Learned estimates of DFT results for known or invented materials (not calculations)

Calculations on an isolated Sn solute atom in Co [P63/mmc] with ML-r²SCAN yield an enthalpy of dissolution of the solute from its elemental form of 0.71 eV.
Calculations on an isolated P solute atom in C [P63/mmc] with ML-r2SCAN+rVV10 yield an enthalpy of dissolution of the solute from its elemental form of 4.99 eV.
With ML-r²SCAN, we obtain for a dilute Sb solute in Cu [Fm-3m] an enthalpy of dissolution of the solute from its elemental form of 0.85 eV.